| Compound | Symmetry | Case | Functional | Remark | Result |
|---|---|---|---|---|---|
| Ra3ZrSn2O9 | #7 | - | ML-DFT-r2SCAN | - | elastic constant C12 87 GPa |
| Mn8InSb | #87 | (121) face | ML-DFT-r2SCAN | - | isotropic surface stress f (tensile positive) 0.93 N/m |
| CaNiMg9 | #194 | - | ML-DFT-r2SCAN | - | reflectivity at the bottom of the spectral dip 74.7 % |
| Al3Rh | #223 | - | ML-DFT-r2SCAN | - | zero-point energy 43.7 meV atom⁻¹ |
| Na2HfPaSe4 | #10 | - | ML-r²SCAN+rVV10 | - | electronic DOS at the Fermi energy 0.378 per eV per atom |
| DyPtSn | P-62m | - | ML-DFT-r2SCAN | - | ρλ product along the best axis 16.9 ×10⁻¹⁶ Ω m² |
| Tl2Ge2O7 | C2/m | - | ML-DFT-HSE06 | - | estimated lowest direct bandgap 2.22 eV |
| Rb3Ta2O4 | #43 | - | ML-r²SCAN+U | - | phonon free energy at 600 K -135 meV atom⁻¹ |
| Sr2CuO2Cl | #166 | Cl vacancy defect | ML-r²SCAN with HSE06 band edges | further charges may be stable | E_c − ε(+/0) 1.45 eV |
| ZnV2O4 | I41/a | - | ML-r²SCAN+U | - | in-plane electron effective mass m*_ab 10.0 m_e |
| RaNi3(CO3)4 | #155 | - | ML-r²SCAN+U | - | E(VB) − E(VB−1) in the spin channel of the valence-band maximum 0.125 eV |
| Ba3HfW2O9 | #5 | - | ML-r²SCAN+U | - | bulk modulus −V(∂P/∂V) 171 GPa |
| Ba6SbAsPS | #123 | - | ML-r²SCAN+rVV10 | - | bulk resistivity × electron mean free path 68 ×10⁻¹⁶ Ω m² |
| Rh6In5Ga | #65 | - | ML-DFT-r2SCAN | - | ε″ (interband, 1.5 eV) 16.5 |
| Sm15Ti3Al4Ga10 | #123 | - | ML-DFT-r2SCAN | - | intensity reflection coefficient at 450 nm 54.6 % |
| LaY3V4O16 | #21 | - | ML-DFT-r2SCAN | - | zero-point energy 71.6 meV atom⁻¹ |
| ZrZn2PbO6 | #65 | - | ML-r²SCANh | - | theoretical density 7.10 g/cc |
| ZrTa4Nb2S10 | #194 | - | ML-DFT-r2SCAN | - | ratio of absorption cross-section to particle volume for a small sphere suspended in water at wavelengths of 700 to 1350 nm 2.82 μm²/μm³ |
| Y2RuF9 | #75 | - | ML-r²SCAN+rVV10 | - | specific isochoric heat capacity c_v at T = 298 K 0.559 J/g·K |
| Hg3SnO2Cl6 | P-3m1 | - | ML-r²SCAN+rVV10 shifted to the HSE06 gap | - | birefringence Δn at long wavelengths 0.104 |
| CdIn4Sb4Te | #160 | - | ML-r²SCAN+rVV10 shifted to the HSE06 gap | - | estimated absorption onset relative to the band gap 0.116 eV |
| Ta2O5(110)/tetragonal BaTiO3(100) interface, fit 2 | - | - | ML-r²SCAN+rVV10 | - | dipole potential step across the interface -0.06 eV |
| CaAgIn3 | #107 | - | ML-DFT-r2SCAN | - | ε″ (interband, 0.5 eV) 23.3 |
| CuSn2C6N7 | P-4m2 | - | ML-r²SCAN+rVV10 | - | phonon free energy at 50 K 101.3 meV atom⁻¹ |
| La9Sc3Ag12Sb16 | #1 | - | ML-r²SCAN+rVV10 | - | bulk modulus −V(∂P/∂V) 67 GPa |
| NiRh2O2 | Ibam | - | ML-DFT-r2SCAN | - | unscreened Drude plasma energy 3.08 eV |
| Cs2RbPaF8 | #119 | - | ML-DFT-r2SCAN | - | high-frequency polarizability α_∞ 17.1 Å³ per formula unit |
| Na4Sr3Ti2PoO11 | #23 | - | ML-DFT-r2SCAN | - | zone-center wavenumber ν_LO of the highest longitudinal mode 752 1/cm |
| AsTeS4 | #10 | - | ML-r²SCAN+rVV10 | - | cohesive energy of the solid 2.95 eV per atom |
| BaB2Ge2O8 | #18 | - | ML-r²SCAN + spin-orbit coupling | - | r2SCAN+SOC band gap 4.91 eV |
| Nb2PtZn | Pmmm | - | ML-DFT-r2SCAN | - | Debye temperature T_D 349 K |
| Ti4Si6Ge5O30 | #2 | - | ML-DFT-r2SCAN | - | specific isochoric heat capacity c_v at T = 298 K 0.611 J/g·K |